A fitted model's guesses for real and hypothetical materials.

When one tellurium and one selenium atom with their lattice sites swapped in Zn2SeTe in R3m, rhombohedral (charge: 0) is calculated with ML-r²SCAN, the energy to exchange two nearby atoms is -0.10 eV.